Compound & Space group & Functional & Remark & Result \\
\hline
LaSmCo2B8 & I4/mmm & ML-r2SCAN meta-GGA & without LO-TO splitting & highest-frequency Γ mode without LO–TO splitting 993 1/cm \\
Sr$_{0.5}$Ca$_{0.5}$Zr$_{0.75}$Ti$_{0.25}$O$_{3}$/PbTiO$_{3}$ interface, strained to Sr$_{0.5}$Pb$_{0.5}$TiO$_{3}$ (001) & - & an ML model of a dielectric-dependent hybrid + spin-orbit coupling & this method failed a lab check & CBO (PbTiO$_{3}$ relative to Sr$_{0.5}$Ca$_{0.5}$Zr$_{0.75}$Ti$_{0.25}$O$_{3}$) -1.0 eV \\
amorphous Hf$_{0.7}$Ta$_{0.3}$O$_{1.35}$/GaN stack & - & ML-r2SCAN with hybrid band edges & a learned potential made the glass; this method failed a lab check & electron barrier height 1.4 eV \\
CdO (100)/Bi$_{2}$MgO$_{6}$ (100) & - & ML-r2SCAN+rVV10 & this method failed a lab check & separation work 1.1 J/m^2 \\